Output of a DFT surrogate:

a-Fe66Ta20Ni14 was studied in ML-r²SCAN (remark: a learned potential made the glass), where its formation energy equals 0.1 eV/atom.
amorphous Si64Cu36 oxide was studied in ML-r2SCAN+rVV10 (remark: a learned potential made the glass), where its formation energy equals -2.5 eV/atom.
non-crystalline Si0.66Al0.2B0.14O0.26N1.05 was studied in ML-r2SCAN+rVV10 (remark: a learned potential made the glass), where its formation energy equals -1.4 eV/atom.
Within ML-r²SCAN, a-Y49Zr37Ti14 (remark: a learned potential made the glass) is found to have a formation energy of 0.2 eV/atom.
Within ML-r2SCAN+rVV10, amorphous Si<sub>31.62</sub>Zr<sub>1.7</sub>Al<sub>0.68</sub>O<sub>62.7</sub>N<sub>3.3</sub> (remark: a learned potential made the glass) is found to have a formation energy of -2.9 eV/atom.
Within ML-r2SCAN+rVV10, non-crystalline Y2O3-Nb2O5 (molar ratio 67:33) (remark: a learned potential made the glass) is found to have a formation energy of -3.6 eV/atom.
Within ML-r2SCAN+rVV10, non-crystalline SiO2-La2O3-CaO (molar ratio 68.3:22:9.8) (remark: a learned potential made the glass) is found to have a formation energy of -3.3 eV/atom.
amorphous As41Sb13S40Se6 was studied in ML-r2SCAN+rVV10 (remark: a learned potential made the glass), where its formation energy equals -0.1 eV/atom.
Within ML-r2SCAN+rVV10, non-crystalline Ge46Te26Ga21Sn7 (remark: a learned potential made the glass) is found to have a formation energy of 0.0 eV/atom.
amorphous Zr75Sb15Ga10 was studied in ML-r²SCAN (remark: a learned potential made the glass), where its formation energy equals -0.4 eV/atom.
non-crystalline Ta2O5-Bi2O3-PbO (molar ratio 37.9:23.4:38.7) was studied in ML-r2SCAN+rVV10 (remark: a learned potential made the glass), where its formation energy equals -2.3 eV/atom.
Within ML-r²SCAN, a-Ta65B23Ge8C4 (remark: a learned potential made the glass) is found to have a formation energy of -0.2 eV/atom.
Within ML-r²SCAN, amorphous Si72B19Co9 (remark: a learned potential made the glass) is found to have a formation energy of 0.2 eV/atom.
amorphous Nb62Si29W9 oxide was studied in ML-r2SCAN+rVV10 (remark: a learned potential made the glass), where its formation energy equals -2.8 eV/atom.
Within ML-r2SCAN+rVV10, non-crystalline Si0.74Mg0.2B0.06O1.27N0.34 (remark: a learned potential made the glass) is found to have a formation energy of -2.5 eV/atom.
non-crystalline Te71Pb29 was studied in ML-r2SCAN+rVV10 (remark: a learned potential made the glass), where its formation energy equals -0.1 eV/atom.